A fitted model's guesses for possibly hypothetical materials (not simulated directly).

[ML-r2SCAN+rVV10] Fm-3m Au(110) on Pm-3m TiTc(111): Φ(Au) − Φ(TiTc) = 0.86 eV
[ML-r2SCAN+rVV10] NbIr (100) grown on Cu (110), lattice match 2: Φ(NbIr) − Φ(Cu) = -0.16 eV
[ML-r2SCAN+rVV10] Nb5Se4 (100) grown on ZrSiSe (001): Φ(Nb5Se4) − Φ(ZrSiSe) = -0.82 eV
[ML-r2SCAN+rVV10] Pt (111) grown on Co2Si (100): Φ(Pt) − Φ(Co2Si) = 1.66 eV
[ML-r2SCAN+rVV10] Fd-3m TiW(100) [bcc (100)] on Fd-3m HfW2(110): Φ(TiW) − Φ(HfW2) = -0.35 eV
[ML-r2SCAN+rVV10] Al (100) grown on PtSn (10-10): Φ(Al) − Φ(PtSn) = -0.20 eV
[ML-r2SCAN+rVV10] Al (100) grown on hexagonal NbN (10-10): Φ(Al) − Φ(NbN) = -1.28 eV
[ML-r2SCAN+rVV10] P63/mmc MnSb(10-10) on Fm-3m Pt(100): Φ(MnSb) − Φ(Pt) = -1.14 eV
[ML-r2SCAN+rVV10] In (110) grown on ThNi2 (10-10): Φ(In) − Φ(ThNi2) = -0.60 eV
[ML-r2SCAN+rVV10] YCu5 (0001) grown on Nb2AlC (0001): Φ(YCu5) − Φ(Nb2AlC) = -0.16 eV
[ML-r2SCAN+rVV10] I4/mmm SrGa4(101) on P6/mmm TaB2(0001), fit 3: Φ(SrGa4) − Φ(TaB2) = -1.25 eV
[ML-r2SCAN+rVV10] Zn (0001) grown on PtSi (101): Φ(Zn) − Φ(PtSi) = -0.86 eV
[ML-r2SCAN+rVV10] I41md TaAs(001) on P4/mmm CoPt(001): Φ(TaAs) − Φ(CoPt) = -0.67 eV
[ML-r2SCAN+rVV10] Ir (100) grown on Ti5Si3 (0001), lattice match 3: Φ(Ir) − Φ(Ti5Si3) = 2.26 eV
[ML-r2SCAN+rVV10] P6/mmm YSi2(11-20) on Pm-3m LaMg(110): Φ(YSi2) − Φ(LaMg) = 0.51 eV
[ML-r2SCAN+rVV10] Pm-3n Nb3Sn(100) on Fm-3m YP(100): Φ(Nb3Sn) − Φ(YP) = -0.27 eV
[ML-r2SCAN+rVV10] Nb3Si (100) grown on ScSi (010), lattice match 2: Φ(Nb3Si) − Φ(ScSi) = 1.05 eV
[ML-r2SCAN+rVV10] Ta2Te3 (20-1) grown on NbP (101), lattice match 4: Φ(Ta2Te3) − Φ(NbP) = 0.31 eV
[ML-r2SCAN+rVV10] NiSi (001) grown on BaMoO3 (110): Φ(NiSi) − Φ(BaMoO3) = 1.05 eV
[ML-r2SCAN+rVV10] P4/mmm BaNb4O6(001) on P4/nmm TaMoN(001): Φ(BaNb4O6) − Φ(TaMoN) = 0.52 eV
[ML-r2SCAN+rVV10] BaNb7O9 (001) grown on MoSi2 (110), lattice match 2: Φ(BaNb7O9) − Φ(MoSi2) = -1.19 eV
[ML-r2SCAN+rVV10] Fd-3m HfMo2(111) on Pm-3m FeRh(110): Φ(HfMo2) − Φ(FeRh) = -0.21 eV
[ML-r2SCAN+rVV10] β-MoTe2 (001) grown on ThP (100): Φ(MoTe2) − Φ(ThP) = 1.91 eV
[ML-r2SCAN+rVV10] TiGe2 (111) grown on Ru (0001), lattice match 2: Φ(TiGe2) − Φ(Ru) = -0.64 eV